ML estimates for possibly hypothetical materials (not simulated directly)

monoclinic ZrNbO₃N [P2₁, No. 4] by ML-HSE => ε_inf 6.20
Fm3̄m TiC(100)/P4/nmm AcOBr(001) by ML-r2SCAN+rVV10 with HSE06 band edges (remark: this method failed a lab check) => Schottky barrier to the conduction band 1.95 eV
trigonal BaTaNbO₆ [P312, No. 149] by ML-r²SCAN => estimated energy gap 4.16 eV
triclinic TiV₁₅O₂₄ [P1, No. 1] by ML-r2SCAN+U => direction-averaged coefficient of linear thermal expansion (CLTE) at 300 K 6.1 ×10⁻⁶ K⁻¹
triclinic Ag₆Mo₁₀O₃₃ [P1̄, No. 2], Sr_{Ag} by ML-r2SCAN with HSE06 band edges (remark: further charges may be stable) => ε(+/0) − E_v 2.47 eV
(111) tetragonal Sc₅Mg₄Ti surface [P4/mmm, No. 123] by ML-r²SCAN => E_ads(C) from r2SCAN 0.56 eV
P3221 SiO2(10-10) on F-43m ZnS(111)B, fit 4 by ML-r2SCAN+rVV10 (remark: this method failed a lab check) => W_sep 1.91 J/m^2
tetragonal V₂Au₂GaSb [I4̄2d, No. 122], at 300 K by ML-r²SCAN => isotopically pure lattice thermal conductivity 7.7 W/(m K)
Cu2CdSnSe2S2 [C2] by ML-r²SCAN => static dielectric constant 14.3
orthorhombic ordered K₀.₅Rb₀.₅SrI₂Br [Immm, No. 71] by ML-HSE => estimated energy gap 4.88 eV
Sn(100) deposited on InTaO₄(1̄11) by ML-r2SCAN+rVV10 (remark: this method failed a lab check) => W_sep 0.64 J/m^2
monoclinic La₃W₂O₈Cl [C2/c, No. 15], at 300 K by ML-r²SCAN => isotopically pure lattice thermal conductivity 3.22 W/(m K)
amorphous Mg58As23Al12Ti7 oxide by ML-r²SCAN (remark: a learned potential made the glass) => per-atom formation energy -2.73 eV atom⁻¹
ZrPtZn2 [Cmcm], (150) surface by ML-r²SCAN => E_vac − E_F 4.06 eV
Zn0.6875Mg0.3125Se0.8125Te0.1875/In0.5Al0.25Ga0.25As0.9375Sb0.0625 on InP(001) by ML-HSE06+SOC (remark: this method failed a lab check) => valence band offset (first layer relative to the second layer) -0.79 eV
(100) tetragonal V₂CuSi₂ surface [P4/mbm, No. 127] by ML-r²SCAN => γ_surf 1.92 J/m^2
(201) orthorhombic Ca₄SnO₂ surface [Pnma, No. 62] by ML-RPBE => RPBE adsorption energy of N -0.18 eV
Ge₂₉.₃Zn₆O₆₄.₇ glass by ML-r2SCAN+rVV10 (remark: a learned potential made the glass) => Young's modulus 50.5 GPa
monoclinic ordered Hf₀.₅Zr₀.₅O₂ [C2/m, No. 12], O vacancy hopping, ion charge: -2, path: the easiest by ML-r2SCAN on a learned potential's paths => E_m 0.70 eV
Sc2GaS4 [C2/m], (20-1) surface by ML-r²SCAN => ionization potential (IP) 5.85 eV
(010) orthorhombic Ca₂InGaS₅ surface [Cmc2₁, No. 36] by ML-r²SCAN => γ_surf 0.45 J/m^2
monoclinic Hf₆Mn₂V₄Si₉ [P2₁/c, No. 14] by ML-r2SCAN, quasi-harmonic to first order => average linear CTE at 300 K (r2SCAN) 8.0 ×10⁻⁶ K⁻¹
I4/mmm TiAl₃(112)/Pnma YScO₃(100) by ML-r2SCAN+rVV10 with HSE06 band edges (remark: this method failed a lab check) => Schottky barrier to the conduction band 2.08 eV
Al₀.₆₂₅Ga₀.₃₇₅Sb/GaAs₀.₀₆₂₅Sb₀.₉₃₇₅ (substrate: GaSb(001)) by ML-HSE06+SOC (remark: this method failed a lab check) => valence band offset (first layer relative to the second layer) -0.26 eV